Crystal & Symmetry & Method & G [GPa] \\
\hline
KGa(SeO3)2 & No. 62 & ML-DFT-r2SCAN & 30.0 \\